Estimated by a model fitted to DFT

At the ML-predicted HSE06 level, B on Zr's site next to Na on Zr's site in HfZrO4 (Pc) (an ordered alloy) (remark: shallow levels aren't counted) shows a thermodynamic -1/-2 level above the valence band of 1.36 eV. At the estimated HSE06 level, the Be_C-Cl_C complex in 3C-SiC (remark: shallow levels aren't counted) shows a thermodynamic charge transition level (+2/+1) from the valence band of 0.32 eV. According to ML-predicted HSE06, the Y_Zn-F_i pair in wurtzite ZnO (remark: shallow levels aren't counted) has a +1/0 thermodynamic level (from VBM) of 0.12 eV. At the surrogate HSE06 level, one Mg atom in place of a host Ga atom with Y substituting for Ga as its nearest neighbour in wurtzite GaN (remark: shallow levels aren't counted) shows a transition level for 0/-1 relative to the VBM of 0.21 eV. According to ML-HSE06, a nearest-neighbor pair of a W_Zr substitution and a Ta atom occupying a Zr site in ZrSiO4 (I41/amd) (remark: shallow levels aren't counted) has a location of ε(-1/-2) above the valence band edge of 5.92 eV. According to ML-HSE06, a single N interstitial directly beside the Ta_Ga substitutional defect in crystalline InGaZnO4, with Ga and Zn ordered in rows (remark: shallow levels aren't counted) has a transition level above valence band (+4/+3) of 0.23 eV. At the ML-predicted HSE06 level, La on Hf's site next to Se on O's site in monoclinic HfO2 (P21/c) (remark: shallow levels aren't counted) shows a location of ε(+3/+1) above the valence band edge of 1.38 eV. According to surrogate HSE06, the 1NN complex of the Ga-on-As substitution with a single La atom replacing Ga in zinc-blende GaAs (remark: shallow levels aren't counted) has a -1/-2 charge-state transition energy above the VBM of 0.91 eV. According to ML-HSE06, substitutional Sc on the B sublattice paired with substitutional Si on the B sublattice in h-BN (remark: shallow levels aren't counted) has an energy of the 0/-1 transition above the valence band top of 3.72 eV. According to surrogate HSE06, the first-neighbour pair formed by a single Ca atom replacing Al and Na substituting for Al in wurtzite AlN (P63mc) (remark: shallow levels aren't counted) has a ε(-1/-2) referenced to the valence band edge of 1.74 eV. According to ML-HSE06, the Be_Ga-P_O pair in monoclinic Ga2O3 (remark: shallow levels aren't counted) has a location of ε(+2/0) above the valence band edge of 2.5 eV. According to surrogate HSE06, a complex of the oxygen self-interstitial and an interstitial vanadium atom in alpha-quartz SiO2 (remark: shallow levels aren't counted) has a (-/0) charge transition level above the VBM of 4.6 eV. At the ML-predicted HSE06 level, C on O's site next to F on O's site in θ-Al2O3 (remark: shallow levels aren't counted) shows a transition level above valence band (+1/0) of 2.95 eV. At the ML-predicted HSE06 level, a complex of barium at a zirconium site and phosphorus substituting for oxygen in baddeleyite (ZrO2) (remark: shallow levels aren't counted) shows a transition level above valence band (-1/-3) of 3.31 eV. At the surrogate HSE06 level, one Sb atom in place of a host Si atom and O on the Si sublattice side by side in diamond cubic Si (remark: shallow levels aren't counted) shows a ε(+1/0) − E_V of 0.77 eV. According to ML-estimated HSE06, a nearest-neighbor pair of a vacant gallium site and nitrogen replacing an antimony atom in zinc-blende GaSb (remark: shallow levels aren't counted) has a transition level above valence band (-1/-2) of 0.22 eV. According to ML-predicted HSE06, C in place of one N atom next to Cl substituting for N in Si2N2O (Cmc21) (remark: shallow levels aren't counted) has a ε(+1/-1) − E_V of 4.41 eV.